Estimated by a model fitted to DFT

Calculations on a beryllium–gallium defect pair (Be_Si–Ga_C) in 4H-SiC in P6_3mc, #186 with estimated HSE06 yield a binding energy (positive if they attract) (Be_Si(-1) + Ga_C(0) → Be_Si–Ga_C(-1)) of 2.12 eV. With estimated HSE06, we obtain for diffusion of zirconium-site carbon via zirconium vacancies in tetragonal ZrO2 in P4_2/nmc, #137 (q = -4) a migration barrier of 2.9 eV. Calculations on a chlorine–manganese defect pair (Cl_i–Mn_i) in diamond cubic Si with ML-estimated HSE06 yield a binding energy (positive if they attract) (Cl_i(+1) + Mn_i(+1) → Cl_i–Mn_i(+2)) of 0.53 eV. Calculations on an indium–molybdenum defect pair (In_Hf–Mo_Hf) in monoclinic HfO2 with ML-estimated HSE06 yield a binding energy (positive if they attract) (Fermi level at the conduction band's bottom) of -0.41 eV. With ML-estimated HSE06, we obtain for F on O's site next to Ga on Zr's site in HfZrO4 in Pc (an ordered alloy) (remark: shallow levels aren't counted) a transition level above valence band (+1/0) of 0.63 eV. Calculations on a hydrogen–potassium defect pair (H_i–K_i) in wurtzite GaN in P6_3mc, #186 with estimated HSE06 yield a binding energy (positive if they attract) (H_i(-1) + K_i(+1) → H_i–K_i(0)) of 0.93 eV. Calculations on B on Ga's site next to Sb on Ga's site in β-Ga2O3 in C2/m with ML-estimated HSE06 yield a binding energy (positive if they attract) (B_Ga(0) + Sb_Ga(0) → B_Ga–Sb_Ga(0)) of 0.49 eV. With ML-HSE06, we obtain for W_i migration in rutile SnO2 in P4_2/mnm, #136 (q = +2) a migration barrier of 1.45 eV. Calculations on an indium–tin defect pair (In_C–Sn_C) in diamond (C) with estimated HSE06 yield a binding energy (positive if they attract) (In_C(-1) + Sn_C(0) → In_C–Sn_C(-1)) of -2.12 eV.